ML estimates for possibly hypothetical materials.

Compound & Space group & Case & Theory & Remark & Result \\
\hline
CuSiS$_{2}$ (110) surface & I$\bar{4}$2d & - & ML-r2SCAN+rVV10 & - & ionization potential (IP) 5.60 eV \\
IrTa$_{3}$O$_{9}$ & P$\bar{1}$ & - & ML-HSE06 & - & ε$_{∞}$ 5.46 \\
BeO (11$\bar{2}$0) on SrS$_{2}$ (112) & - & - & ML-r2SCAN+rVV10 with HSE06 band edges & - & valence band offset of BeO with respect to SrS$_{2}$ -4.25 eV \\
SrZn$_{3}$Te$_{4}$ & P$\bar{1}$ & - & ML-r2SCAN & - & optical dielectric constant calculated with r2SCAN 7.49 \\
Na$_{2}$Li$_{2}$CeO$_{4}$ & P$\bar{1}$ & - & ML-PBE0 & - & static dielectric constant ε$_{0}$ 12.3 \\
RbSc$_{15}$Ag$_{3}$Ir$_{12}$ & P$\bar{6}$m2 & - & ML-r2SCAN & - & shear modulus G 35.8 GPa \\
SrCrO(PO$_{4}$) & C2/c & - & ML-r2SCAN+U & - & K$_{0}$ 122 GPa \\
PdGa (100)/SnSe (100) [Pnma] interface & - & - & ML-r2SCAN+rVV10 & this method failed a lab check & work of interfacial separation 0.84 J m-2 \\
RhGa in contact with AlAs (110) & - & - & ML-r2SCAN & - & interfacial energy γ 0.90 J m-2 \\
CaBO2(OH) & P21/c & (111) surface, from the bulk band edges & ML-HSE06 & - & ionization potential (IP) 7.16 eV \\
NaI (100)/monoclinic BiVO$_{4}$ (11$\bar{1}$) interface & - & - & ML-r2SCAN+rVV10 & this method failed a lab check & work of interfacial separation 0.40 J m-2 \\
Sr$_{2}$ScS$_{3}$ & P4/nmm & - & ML-r2SCAN & - & E$_{f}$ -2.24 eV per atom \\
amorphous Nb$_{0.9}$Ga$_{0.1}$O$_{2.4}$/InAlAs$_{2}$ interface & - & - & ML-r2SCAN with hybrid band edges & a learned potential made the glass; this method failed a lab check & electron barrier height 0.36 eV \\
AgSbF$_{6}$ (110) on Dy$_{2}$O$_{3}$ (110) & - & - & ML-r2SCAN+rVV10 with HSE06 band edges & 4f levels left out & valence band offset of AgSbF$_{6}$ with respect to Dy$_{2}$O$_{3}$ -0.67 eV \\
BaMnSiO4 & Pnma & - & ML-r2SCAN+U & - & electron effective mass m* 0.48 m_e \\
CaMg(ZrO$_{3}$)$_{2}$ & R$\bar{3}$ & sodium substitutional on calcium (NaCa) & ML-r2SCAN with HSE06 band edges & further charges may be stable & charge-state transition level (0/+) referenced to the VBM 0.85 eV \\